Zn2VO4(100) surface in Imma, No. 74 by ML-r²SCAN -> r²SCAN adsorption energy of OOH 3.25 eV
Y3N2Te(0001) surface in P63/mmc, No. 194 by ML-r²SCAN -> r²SCAN adsorption energy of OH -2.70 eV
As in Mo at 650 K by ML-r²SCAN -> free energy of grain boundary segregation -1.22 eV
Sr2CuF6 in Cmce by ML-HSE06 -> predicted band-gap energy 5.37 eV
RbCaScS3(131) surface in P21/m, No. 11 by ML-r²SCAN -> E_vac − E_VBM 4.78 eV
MnAsO2 in Cc, No. 9 by ML-r²SCAN+rVV10 -> CBM effective mass 0.75 m_e
Ti4CoC2 in P1, No. 1, neutral missing titanium atom, in the titanium-rich limit by ML-r²SCAN -> ΔE_f 4.08 eV
Ba3SeTe2 in P-3m1, No. 164, selenium self-interstitial, growth conditions giving the lowest defect formation energy by ML-r²SCAN with HSE06 band edges (remark: further charges may be stable) -> defect formation energy with E_F halfway between the VBM and CBM 1.36 eV
Fm-3m Rh(110) on R-3m Bi2Te3(0001) by ML-r²SCAN+rVV10 with HSE06 band edges (remark: this method failed a lab check) -> n-type Schottky barrier height -0.46 eV
In3GaO6 in R-3, Mn on In's site by ML-HSE06 (remark: further charges may be stable) -> transition level ε(+1/0) measured from the VBM 1.42 eV
Ra2AuScS4(110) surface in P4/mmm, No. 123 by ML-r²SCAN -> surface energy per unit area 0.49 J m⁻²
ordered Ta0.5Nb0.5Pt2 in Pm-3m, No. 221 by ML-r²SCAN -> incompressibility 270 GPa